## MgCuPt2 (P4/mmm)
ML-r2SCAN results
shear modulus: 69 GPa